Machine-learning estimates.

compound	symmetry	functional	remark	result
MnNi5Rh2	R-3	ML-r2SCAN	-	formation energy -0.07 eV/atom
amorphous W93Mo7 oxide	-	ML-r2SCAN+rVV10	a learned potential made the glass	formation energy -2.19 eV/atom
Zr3Fe/amorphous Al2O3	-	ML-r2SCAN	a learned potential made the glass; this method failed a lab check	effective work function 3.64 eV
O6Os2Pd	P42/mnm	ML-PBEsol	-	shear modulus 83 GPa